{"compound": "triclinic Cu7RhZn4", "space_group": "P-1, triclinic", "method": "ML-r2SCAN", "g(EF) [per eV per atom]": 0.312}
{"compound": "monoclinic AsCa6Mn2S3", "space_group": "C2/m, monoclinic", "method": "ML-r2SCAN", "g(EF) [per eV per atom]": 0.194}
{"compound": "Ru2CuMo", "space_group": "Fm-3m", "method": "ML-r2SCAN", "g(EF) [per eV per atom]": 0.76}
{"compound": "Pd8CuBi2", "space_group": "C2/m", "method": "ML-r2SCAN", "g(EF) [per eV per atom]": 0.444}